| compound | space group | case | functional | remark | result |
|---|---|---|---|---|---|
| Te2AsPbSe | P21/c | - | ML-r2SCAN+rVV10 | - | predicted band gap with spin-orbit coupling 0.24 eV |
| C15Ag8ClN2O3Re | C2/m, no. 12 | - | ML-r2SCAN+rVV10 | - | predicted least direct gap 0.82 eV |
| Al4Ag3Zn | P4/mmm | - | ML-r²SCAN | - | permittivity at 633 nm (ε1) -21.9 |
| P4/nmm SmSF(001) on P42/mnm SnO2(110) | - | - | ML-r2SCAN+rVV10 with HSE06 band edges | 4f levels left out | conduction offset (film less substrate) 0.88 eV |
| Ba7LaCu4(CO4)(VO4)7 | Pm, no. 6 | - | ML-r2SCAN+U | - | lead of parallel spins over the best other order -3 meV per magnetic atom |
| SrPt(PO4)2 | C2/c | - | ML-r²SCAN | - | predicted least direct gap slope with log volume -1.95 eV |
| Sr6Cr2Ga6SnGe3 | P6_3/mmc, no. 194 | - | ML-r²SCAN | - | mean interband ε2 from 800 to 2500 nm 21.7 |
| La2Mn2B2C | P-42m, no. 111 | - | ML-r²SCAN | - | Debye temperature 370 K |
| Y3Mg3Bi2Sn | P4/nmm, no. 129 | - | ML-r²SCAN | - | daylight through a 10 nm film 23.5 % |
| NiFe6Ir4 | P-6m2, no. 187 | - | ML-r²SCAN | - | log moment slope with log volume 0.72 |
| Ac6Si2Te3Se | C2/m | - | ML-r2SCAN+rVV10 | - | universal anisotropy index 1.83 |
| Mn6CrHgSbO17 | P-1, no. 2 | - | ML-r2SCAN+U shifted to the HSE06 gap | - | direct absorption at 589 nm 0.0 per μm |
| Fr2CsNa3Ce3Br18 | R3c, no. 161 | - | ML-r2SCAN + spin-orbit coupling | - | r2SCAN gap with the coupling 0.99 eV |
| HgRuO4 | P2/c | - | ML-r2SCAN+U | - | Young's modulus 57 GPa |
| SrLa2Ta2O9 | Cmc2_1, no. 36 | - | ML-r2SCAN+rVV10 and r2SCAN | - | electron polaron mass 2.86 m_e |
| Al2Co9Ni4Sn4Ir3 | C2/m, no. 12 | - | ML-r²SCAN | - | elastic constant (C66) 82.3 GPa |
| AgCdF4 | C2/c, no. 15 | - | ML-r2SCAN shifted to the HSE06 gap | - | birefringence at 589 nm 0.25 |
| SmPtSn | P-62m, no. 189 | - | ML-r²SCAN | - | hydrostatic bulk modulus 115 GPa |
| TiNiPdZn | P-6, no. 174 | - | ML-r²SCAN | - | interband ε2 (5 eV) 7.41 |
| RhPd2In4 | P4/mmm | (100) surface | ML-r²SCAN | - | tensile surface stress averaged over directions 1.39 N/m |
| Ca7YSc8Ir8 | I4/mmm, no. 139 | - | ML-r²SCAN | - | cohesive energy with spin-orbit coupling 4.94 eV/atom |
| Bi2ThN4I2 | I4/mmm, no. 139 | - | ML-DD-r2SCANH with spin-orbit coupling | - | excess of the least direct gap over the band gap by DD-r2SCANH 0.102 eV |
| Mg5Ta3Cr6Ru3N17 | Immm | - | ML-r²SCAN | - | mean field temperature 594 K |
| TiRhRuZn | P4mm, no. 99 | - | ML-r²SCAN | - | width of hyperbolic range 0.000 eV |